Surrogate-model predictions for materials that may not exist (not calculations):

We ran an ML model of the study of a defect (r²SCAN, against HSE06's band edges, with one trapped carrier's self-interaction removed) on Al on Ga's site in Hf2GaSb3O13 (space group Immm) (remark: further charges may be stable) and found that its mid-gap defect formation energy in the most favourable chemical-potential limit is 0.11 eV.
When the point defect F_Te in tetragonal AgCuAcGaTe4 (space group #82) (at the allowed chemical potentials that minimize its formation energy) is calculated with ML-r²SCAN+rVV10 with HSE06 band edges (remark: further charges may be stable), the defect formation energy with EF halfway between the VBM and CBM is 2.11 eV.
We ran an ML model of the study of a defect (r²SCAN, against HSE06's band edges) on the point defect Au_Bi in tetragonal Bi2O2Te (space group #139) (remark: further charges may be stable) and found that its mid-gap defect formation energy in the most favourable chemical-potential limit is 1.35 eV.
We ran ML-r²SCAN with HSE06 band edges on the point defect Ga_Si in monoclinic CaMgSi2O6 (space group #15) (at the allowed chemical potentials that minimize its formation energy) (remark: further charges may be stable) and found that its defect formation energy with EF halfway between the VBM and CBM is 0.41 eV.
When the point defect Mg_C in monoclinic C18H22N4O4 (space group #8) (at the allowed chemical potentials that minimize its formation energy) is calculated with ML-r²SCAN with HSE06 band edges (remark: further charges may be stable), the defect formation energy with EF halfway between the VBM and CBM is 2.85 eV.
When the point defect H_i in rhombohedral zinc indium selenide (Zn3In2Se6) (space group #146) (at the allowed chemical potentials that minimize its formation energy) is calculated with ML-r²SCAN+rVV10 with HSE06 band edges (remark: further charges may be stable), the defect formation energy with EF halfway between the VBM and CBM is 1.22 eV.
We ran ML-r²SCAN with HSE06 band edges on the point defect Y_Ga in rhombohedral gallium yttrium oxide (Ga3YO6) (space group #148) (at the allowed chemical potentials that minimize its formation energy) (remark: further charges may be stable) and found that its defect formation energy with EF halfway between the VBM and CBM is 1.00 eV.
We ran ML-r²SCAN with HSE06 band edges on the point defect O_F in monoclinic SrMg(AsO4)F (space group #15) (at the allowed chemical potentials that minimize its formation energy) (remark: further charges may be stable) and found that its defect formation energy with EF halfway between the VBM and CBM is 1.38 eV.
We ran ML-r²SCAN with HSE06 band edges on the point defect V_Sr in orthorhombic SrSeO3 (space group #62) (at the allowed chemical potentials that minimize its formation energy) (remark: further charges may be stable) and found that its defect formation energy with EF halfway between the VBM and CBM is 0.62 eV.
When Cl on O's site in Sr4O(SeO3)Se2 (space group Pm) (in the growth that favours it most) is calculated with ML-r²SCAN with HSE06 band edges (remark: further charges may be stable), the defect formation energy with EF halfway between the VBM and CBM is 1.82 eV.
When the point defect Al_Zn in rhombohedral magnesium zinc selenide (MgZnSe2) (space group #160) (at the allowed chemical potentials that minimize its formation energy) is calculated with ML-r²SCAN+rVV10 with HSE06 band edges (remark: further charges may be stable), the defect formation energy with EF halfway between the VBM and CBM is -0.45 eV.
When the point defect V_Sn in orthorhombic aluminum tin oxide (Al4SnO4) (space group #36) (at the allowed chemical potentials that minimize its formation energy) is calculated with ML-r²SCAN with HSE06 band edges (remark: further charges may be stable), the defect formation energy with EF halfway between the VBM and CBM is 3.29 eV.